About these data: all values are estimated by a machine-learned model of the named method and are neither calculated nor measured. Some random noise has been added.

Estimated r2SCAN+rVV10 predicts the relaxed adhesion energy (work per area to split the interface, minimized over which surface keeps the impurity) for a film of W(110) on IrO2(100) (rutile structure) with 11.8 O atoms per square nanometre at the interface (remark: this method has passed no lab check, and failed one on pairs that react) to be 0.8 J/m2.
Applied to one Na atom in an interstitial position added to a vacancy decorated with one Ge on adjacent substitutional sites in Si, estimated HSE06 gives the sequential binding energy (energy with which the preformed neutral cluster holds one further neutral interstitial) as 2.6 eV.
For an overlayer of Al(001) on MgB2(10-11) (aluminium diboride structure) with Cl at 13.3 atoms per nm² at the buried interface (remark: this method has passed no lab check, and failed one on pairs that react), the relaxed separation energy per unit area at the estimated r2SCAN+rVV10 level of theory is 2.5 J/m².
At the estimated HSE06 level, the defect-pair binding energy (all species neutral, positive for attraction) for a complex of substitutional Si on the O site and an interstitial Ta atom at nearest-neighbour separation in monoclinic ZrO2 is 2.6 eV.
For the relaxed work of separation (impurity left on the energetically preferred surface) for an interface holding B at 2/3 monolayer coverage between Al(111) and B-ended TaB2(0001) (aluminium diboride structure) (remark: this method has passed no lab check, and failed one on pairs that react), the estimated r2SCAN+rVV10 value is about 2.49 J/m2.
Estimated HSE06 binding energy (neutral pair relative to its separate neutral parts, positive if bound) for one F atom in an interstitial position with one Au atom in place of a host B atom as its nearest neighbour in cubic BN: about 1.8 eV.
The relaxed separation work for Ag(001) in contact with scheelite-type HfGeO4(001) across an interface containing 4.3e14 F atoms per square centimetre (remark: this method failed a lab check: a work of adhesion's change between two substrates), according to estimated r2SCAN+rVV10, is 1.11 J/m2.
For a system consisting of one F atom in an interstitial position at the boundary between Si(111) and a film of Ni3Ge (remark: an idealized interface), the estimated r2SCAN interface segregation energy (lowest-energy interface site minus semiconductor bulk site) is -1.4 eV.
Within the estimated HSE06 approximation, the binding energy for a single Al interstitial directly beside the Se_F substitutional defect in CaF2 (Fm-3m) (remark: all defects neutral) takes the value 6.3 eV.
Result for the Cr interstitial held at the N4V cluster in silicon, estimated HSE06 level, trap binding energy (last interstitial only, all species neutral, positive if trapped): 0.1 eV.
Entry for Ta at an interstitial site at the interface of YGe (CrB type) on Si(110) (remark: an idealized interface): estimated r2SCAN dopant segregation energy = -2.8 eV.
